Surrogate-model predictions

formula; symmetry; case; theory; remark; result
alpha-quartz silicon dioxide; P3₂21; sulfur–lithium complex (S_O–Li_Si); ML-estimated HSE06; shallow levels aren't counted; trap level E_t − E_v (+1/+2) 2.67 eV
silicon; -; zinc–barium complex (Zn_Si–Ba_Si); surrogate HSE06; shallow levels aren't counted; trap level E_t − E_v (-1/0) 0.91 eV